A fitted model's guesses for materials that may not exist (not first-principles results).

Compound, Symmetry, System, Method, Remark, Result
ordered CuGaSe0.5S1.5, C2, -, ML-r2SCAN meta-GGA, -, ε_elec from r2SCAN 7.9
a-S48Se43Si9, -, -, ML-r2SCAN+D3, a learned potential made the glass, formation energy -0.1 eV/atom
largely disordered Re3Y on amorphous Al2O3 with 7 O/nm² between them, -, -, ML-r2SCAN meta-GGA, a learned potential made the glass, unrelaxed interfacial separation energy per unit area 3.0 J m-2
C8F6Br2Cl2CuS4, P2_1/c, -, ML-HSE06 hybrid DFT, -, estimated bandgap energy 1.5 eV
SmKO2, R-3m, -, ML-HSE06 hybrid DFT, -, enthalpy of formation -2.8 eV/atom
amorphous Hf63Cu37 oxynitride with 50% N, -, -, ML-r2SCAN meta-GGA, a learned potential made the glass, low-frequency dielectric constant 23
ordered Mg0.6Zn0.4BeTe1.2Se0.8, P2_1/c, at 300 K, ML-r2SCAN+rVV10, -, phonon thermal conductivity of the isotopically pure crystal 8 W/m·K
VP2O6(011), C2/c, -, ML-r2SCAN+U, -, ionisation energy 5.2 eV